Neural-network predictions for possibly hypothetical materials (not simulated directly).

We ran ML-r2SCAN meta-GGA on GaIrMgRh (F-43m) and found that its interband part of Im ε(ω) at a photon energy of 1 eV is 10.7.

When Mn2Sc6SnY8 (I4/mmm) is calculated with ML-r2SCAN meta-GGA, the interband part of Im ε(ω) at a photon energy of 1 eV is 32.5.

When Ni3RhAl4 (Pm) is calculated with ML-r2SCAN meta-GGA, the interband part of Im ε(ω) at a photon energy of 1 eV is 26.5.

We ran ML-r2SCAN meta-GGA on AlAuSc (Pnma) and found that its interband part of Im ε(ω) at a photon energy of 1 eV is 32.8.

We ran ML-r2SCAN meta-GGA on BaCaGe2Pd5 (P4mm) and found that its interband part of Im ε(ω) at a photon energy of 1 eV is 25.0.

When Ba3P (Pnma) is calculated with ML-r2SCAN meta-GGA, the interband part of Im ε(ω) at a photon energy of 1 eV is 13.5.

We ran ML-r2SCAN meta-GGA on Zr3Ti13 (Amm2) and found that its interband part of Im ε(ω) at a photon energy of 1 eV is 41.4.

When La4IrBi2As2 (C2/m) is calculated with ML-r²SCAN+rVV10, the interband part of Im ε(ω) at a photon energy of 1 eV is 9.2.

We ran ML-r2SCAN meta-GGA on Co5Cr5GaInS8 (I4/m) and found that its interband part of Im ε(ω) at a photon energy of 1 eV is 15.5.

When CdMg18MnRh3 (Imm2) is calculated with ML-r2SCAN meta-GGA, the interband part of Im ε(ω) at a photon energy of 1 eV is 45.0.

When Si2TeZr6 (P-62m) is calculated with ML-r2SCAN meta-GGA, the interband part of Im ε(ω) at a photon energy of 1 eV is 38.5.

We ran ML-r2SCAN meta-GGA on Au6Zn5Pt (P-1) and found that its interband part of Im ε(ω) at a photon energy of 1 eV is 32.0.

When Cr2P3 (Pnma) is calculated with ML-r2SCAN meta-GGA, the interband part of Im ε(ω) at a photon energy of 1 eV is 18.3.

When Ag2Na4O (I4/mmm) is calculated with ML-r2SCAN meta-GGA, the interband part of Im ε(ω) at a photon energy of 1 eV is 16.2.

When Li4In (I4/m) is calculated with ML-r2SCAN meta-GGA, the interband part of Im ε(ω) at a photon energy of 1 eV is 22.7.

We ran ML-r²SCAN+rVV10 on Ge2Se3TeY6 (C2/m) and found that its interband part of Im ε(ω) at a photon energy of 1 eV is 3.20.

We ran ML-r2SCAN meta-GGA on Ba5GeSc2Sn3 (P-6m2) and found that its interband part of Im ε(ω) at a photon energy of 1 eV is 15.0.

We ran ML-r2SCAN meta-GGA on AgAu4SiZn2 (R-3m) and found that its interband part of Im ε(ω) at a photon energy of 1 eV is 42.4.

When In4Rh4Y3 (Immm) is calculated with ML-r2SCAN meta-GGA, the interband part of Im ε(ω) at a photon energy of 1 eV is 40.5.

We ran ML-r2SCAN meta-GGA on In4PtSr (Cmcm) and found that its interband part of Im ε(ω) at a photon energy of 1 eV is 42.7.

When Ga3Nb12Ni (Pmmm) is calculated with ML-r2SCAN meta-GGA, the interband part of Im ε(ω) at a photon energy of 1 eV is 56.0.

We ran ML-r2SCAN meta-GGA on Ir2SnZr2 (P4/mbm) and found that its interband part of Im ε(ω) at a photon energy of 1 eV is 46.5.

When Mg6RhBi2 (P-62m) is calculated with ML-r2SCAN meta-GGA, the interband part of Im ε(ω) at a photon energy of 1 eV is 16.4.

When La8OSn3Te4 (R-3m) is calculated with ML-r²SCAN+rVV10, the interband part of Im ε(ω) at a photon energy of 1 eV is 9.6.